Q: What does ML-r²SCAN+U give for Cr3O10Pa (P6mm)?
A: The largest local moment is 1.21 Bohr magnetons.

Q: What does ML-r²SCAN+rVV10 with HSE06 band edges give for a Pnnm CrB4(100)/P6_3/mmc WSe2(0001) Schottky contact (remark: this method failed a lab check)?
A: The p-SBH is 0.98 eV.

Q: What does ML-r²SCAN+U give for Mg5MnSe6 (C2/m)?
A: The separation of the two highest valence bands in the VBM spin channel is 0.016 eV.

Q: What does ML-r2SCAN give for Ge3NiPt2 (C2/m) (remark: probably metallic, and in good metals electrons carry most of the heat)?
A: The theoretical minimum κ_L is 0.771 W m-1 K-1.

Task: estimate the ML-r2SCAN result for BaMg8Rh4 (I4/mmm).
Answer: wavelength of the reflectance dip 478 nm

Q: What does ML-r2SCAN give for F20Ga3NaPb3Ti (P-1) (300 K)?
A: The thermal-conductivity-weighted median phonon lifetime is 2.29 ps.

Task: estimate the ML-r²SCAN+rVV10 result for Mg2AuTe (Cmcm).
Answer: Debye sound velocity v_D 1.84 km/s

Task: estimate the ML-r2SCAN result for Ir3W4 (C2/c).
Answer: elastic stiffness constant C66 175.6 GPa